Hg3Si2O7 (P21), temperature: 300
functional: ML-r2SCAN meta-GGA
r2SCAN-BTE orientationally averaged lattice thermal conductivity at room temperature in the isotopically pure limit: 1.21 W/mK

tetragonal CsMgSb (No. 129), calculated at 300 K
functional: ML-r2SCAN meta-GGA
lattice contribution to thermal conductivity in the isotopically pure limit: 2.37 W/mK